# Predictions of a model fitted to DFT for known or invented materials

We ran ML-r²SCAN+rVV10 with HSE06 band edges on Pm-3m Ti3AlC(110) on Cc Ga2S3(010) (remark: this method failed a lab check) and found that its barrier height Φ_Bn is 1.20 eV.
We ran ML-DFT (r2SCAN) on the (10-2) surface of niobium oxyphosphate (NbO(PO4)) [P21/c] and found that its valence band maximum below the vacuum level is 8.59 eV.
We ran ML-DFT (r2SCAN) on ordered Cd0.25Hg0.75In3 [P6/mmm] and found that its bulk modulus is 39.0 GPa.
When Ni4RuW [Cmmm] is calculated with ML-DFT (r2SCAN), the plasma energy ħω_p is 4.11 eV.
When MnOsTe4 [Pmn21] is calculated with ML-r²SCAN+rVV10, the E_form is -0.19 eV per atom.
We ran ML-hybrid DFT (HSE06) on lithium magnesium germanate (Li2MgGeO4) [Pmn21] and found that its E_form is -2.26 eV per atom.
We ran ML-hybrid DFT (HSE06) on Zn2(SO4)(OH)2 [C2/c] and found that its ε_inf is 2.56.
When Bi6O27Ra2UV6Y [I4/m] is calculated with ML-r²SCAN+U and HSE06, the ε_inf is 5.20.
We ran ML-r²SCAN+rVV10 with HSE06 band edges on the K self-interstitial (K(i)) in KPrTe2 [Fd-3m] (remark: further charges may be stable; 4f levels left out) and found that its charge-state transition level (1+/0) referenced to the VBM is 1.71 eV.
We ran ML-hybrid DFT (HSE06) on Ca22La6O3Se30Si [P-1] and found that its predicted E_gap is 2.65 eV.
We ran ML-DFT (r2SCAN) on the C_H–H_C double antisite in C11H8N4 [P21/m] (charge: 0) and found that its close anti-site pair energy is 0.77 eV.
We ran ML-DFT (r2SCAN) on amorphous P73B20Y7 (remark: a learned potential made the glass; the modulus is about 15% above a fully relaxed glass's) and found that its tensile modulus is 67 GPa.
When the (111) surface of Hf2Ho2O7 [Fd-3m] is calculated with ML-DFT (r2SCAN) (remark: 4f levels left out), the valence band maximum below the vacuum level is 6.10 eV.
When Hf5Cu4Sr8 [Immm] is calculated with ML-r²SCAN, quasi-harmonic to first order, the mean linear thermal expansion coefficient at 300 K from r2SCAN is 14.6 ppm/K.
We ran ML-r²SCAN+U and HSE06 on GdLuO3 [Pnma] and found that its ε_inf is 4.01.
We ran ML-r²SCAN with hybrid band edges on amorphous Ca0.6Hf0.4O1.4 on Si (remark: a learned potential made the glass; this method failed a lab check) and found that its conduction band offset (Ca0.6Hf0.4O1.4 relative to Si) is 1.52 eV.
We ran ML-DFT (r2SCAN) on Ba3O16SnTe4 [P-1] and found that its modulus of elasticity in shear is 33.5 GPa.
We ran ML-DFT (r2SCAN) on CFInN2 [P21/m] (T = 300 K) and found that its lattice thermal conductivity κ_l in the absence of isotopic disorder is 4.5 W/(m·K).
When Sr2RhO5 [P212121] is calculated with ML-hybrid DFT (HSE06), the predicted E_gap is 1.65 eV.
We ran ML-HSE06+SOC on the In0.5Ga0.5As0.1875P0.8125/GaP0.25As0.75 heterojunction, pseudomorphic on AlAs0.375P0.625(001) (remark: this method failed a lab check) and found that its band offset VBM(In0.5Ga0.5As0.1875P0.8125) − VBM(GaAs0.75P0.25) is -0.18 eV.
We ran ML-r²SCAN+U on GaGe2NbO8 [Pmma] and found that its bulk modulus is 238 GPa.
We ran ML-hybrid DFT (HSE06) on F6Li2Tc [P3m1] and found that its ε_inf is 2.34.
We ran ML-r²SCAN+rVV10 on Au2BaSSe [C2] and found that its bulk modulus is 35.9 GPa.
We ran an ML model of the study of a defect (r²SCAN+rVV10, against HSE06's band edges) on an In substitutional on Cd (In(Cd)) in AlCdSbTe [Pmn21] (remark: further charges may be stable) and found that its defect formation energy (DFE) with E_F at the center of the band gap, under defect-favoring growth conditions is 0.42 eV.